1. C13H12ClN3O4 (C2/c), S substituting for Cl, defect formation energy minimized over growth conditions: ML-r2SCAN with HSE06 band edges (remark: further charges may be stable) E_form (EF at midgap) 2.6 eV
2. Na6ZnS4 (P63mc), N substituting for S: an ML model of the study of a defect (r2SCAN+rVV10, against HSE06's band edges) (remark: further charges may be stable) ΔEf of the defect at midgap under optimal growth conditions for its formation 2.8 eV
3. Na5Pr4Si4O16F (I-4), H at an interstitial site, defect formation energy minimized over growth conditions: ML-r2SCAN with HSE06 band edges (remark: further charges may be stable) E_form (EF at midgap) 1.0 eV
4. CaZn7O8 (Cm), missing Zn atom, defect formation energy minimized over growth conditions: ML-r2SCAN with HSE06 band edges (remark: further charges may be stable) E_form (EF at midgap) 3.7 eV
5. CdSnP2 (I-42d), Ag substituting for Cd, defect formation energy minimized over growth conditions: ML-r2SCAN+rVV10 with HSE06 band edges (remark: further charges may be stable) E_form (EF at midgap) 0.8 eV
6. Cs2K3Rb5Zn10P10 (P-3m1), C substituting for P, defect formation energy minimized over growth conditions: ML-r2SCAN+rVV10 with HSE06 band edges (remark: further charges may be stable) E_form (EF at midgap) 2.6 eV
7. Rb2ScInO4 (P-3m1), missing O atom, defect formation energy minimized over growth conditions: ML-r2SCAN with HSE06 band edges (remark: further charges may be stable) E_form (EF at midgap) 1.0 eV
8. Tl3BiSeS (Pmc21), Tl vacancy, in the growth that favours it most: ML-r2SCAN with HSE06 band edges (remark: further charges may be stable) E_form (EF at midgap) 0.3 eV
9. ordered In0.5Al0.5Sb (P-4m2), Al-on-In antisite defect, defect formation energy minimized over growth conditions: ML-r2SCAN+rVV10 with HSE06 band edges (remark: further charges may be stable) E_form (EF at midgap) 0.0 eV
10. ZnGeSb2 (I-42d), interstitial Ge, defect formation energy minimized over growth conditions: ML-r2SCAN with HSE06 band edges (remark: further charges may be stable) E_form (EF at midgap) 2.4 eV
11. Bi4Ti3O12 (Pc), F on O's site, in the growth that favours it most: ML-r2SCAN with HSE06 band edges (remark: further charges may be stable) E_form (EF at midgap) -0.3 eV
12. HgZn4S5 (I-4), Hg vacancy, in the growth that favours it most: ML-r2SCAN+rVV10 with HSE06 band edges (remark: further charges may be stable) E_form (EF at midgap) 1.5 eV
13. CaSn2F6 (P-1), Sb substituting for Sn, defect formation energy minimized over growth conditions: ML-r2SCAN+rVV10 with HSE06 band edges (remark: further charges may be stable) E_form (EF at midgap) 0.7 eV
14. La6WS12 (Pc), La-on-W antisite defect, defect formation energy minimized over growth conditions: ML-r2SCAN with HSE06 band edges (remark: further charges may be stable) E_form (EF at midgap) 2.0 eV
15. Sc3RhO6 (R-3), Mg substituting for Sc: an ML model of the study of a defect (r2SCAN, against HSE06's band edges, with one trapped carrier's self-interaction removed) (remark: further charges may be stable) ΔEf of the defect at midgap under optimal growth conditions for its formation -0.3 eV
16. Sr2ZrO4 (I4mm), Mn substituting for Zr, defect formation energy minimized over growth conditions: ML-r2SCAN with HSE06 band edges (remark: further charges may be stable) E_form (EF at midgap) 0.4 eV
17. MgCd3Te4 (P-43m), interstitial H: an ML model of the study of a defect (r2SCAN+rVV10, against HSE06's band edges) (remark: further charges may be stable) ΔEf of the defect at midgap under optimal growth conditions for its formation 2.1 eV
18. Cd4Te2SeS (I-42m), F substituting for Te: an ML model of the study of a defect (r2SCAN+rVV10, against HSE06's band edges) (remark: further charges may be stable) ΔEf of the defect at midgap under optimal growth conditions for its formation 0.9 eV
19. C22F14 (P21/c), N on C's site: an ML model of the study of a defect (r2SCAN+rVV10, against HSE06's band edges) (remark: further charges may be stable) ΔEf of the defect at midgap under optimal growth conditions for its formation 1.8 eV
20. TiO2 (P21/c), H at an interstitial site: an ML model of the study of a defect (r2SCAN, against HSE06's band edges) (remark: further charges may be stable) ΔEf of the defect at midgap under optimal growth conditions for its formation 0.3 eV
21. Ba3MgTa2Se9 (P-1), missing Mg atom, defect formation energy minimized over growth conditions: ML-r2SCAN with HSE06 band edges (remark: further charges may be stable) E_form (EF at midgap) 0.9 eV
22. LiIn5S8 (F-43m), Li vacancy, in the growth that favours it most: ML-r2SCAN with HSE06 band edges (remark: further charges may be stable) E_form (EF at midgap) 0.9 eV
23. Ta2Ni3Se8 (Pbam), interstitial Ta, defect formation energy minimized over growth conditions: ML-r2SCAN with HSE06 band edges (remark: further charges may be stable) E_form (EF at midgap) 2.3 eV
24. CaAsP (Cc), missing Ca atom, defect formation energy minimized over growth conditions: ML-r2SCAN+rVV10 with HSE06 band edges (remark: further charges may be stable) E_form (EF at midgap) 2.0 eV
25. AgCO2 (P21/c), Cd substituting for Ag: an ML model of the study of a defect (r2SCAN, against HSE06's band edges) (remark: further charges may be stable) ΔEf of the defect at midgap under optimal growth conditions for its formation 1.3 eV
26. BeGaAsTe (R3m), Rb at an interstitial site: an ML model of the study of a defect (r2SCAN, against HSE06's band edges) (remark: further charges may be stable) ΔEf of the defect at midgap under optimal growth conditions for its formation 5.0 eV
27. GaHg2InSe4 (I-4), Hg on Ga's site, in the growth that favours it most: ML-r2SCAN+rVV10 with HSE06 band edges (remark: further charges may be stable) E_form (EF at midgap) 0.6 eV
28. Ba4SiGe2O10 (P-1), Ga on Ge's site, in the growth that favours it most: ML-r2SCAN with HSE06 band edges (remark: further charges may be stable) E_form (EF at midgap) 0.0 eV
29. SrCaZnAs2 (Cmc21), interstitial As, defect formation energy minimized over growth conditions: ML-r2SCAN+rVV10 with HSE06 band edges (remark: further charges may be stable) E_form (EF at midgap) 2.0 eV
30. MgZn3O4 (R3m), Cl on O's site, in the growth that favours it most: ML-r2SCAN with HSE06 band edges (remark: further charges may be stable) E_form (EF at midgap) -0.2 eV
31. BaNiO3 (P63/mmc), C substituting for O, defect formation energy minimized over growth conditions: ML-r2SCAN with HSE06 band edges (remark: further charges may be stable) E_form (EF at midgap) 5.5 eV
32. BaSc2O4 (Fd-3m), Pd on Sc's site, in the growth that favours it most: ML-r2SCAN with HSE06 band edges (remark: further charges may be stable) E_form (EF at midgap) 1.0 eV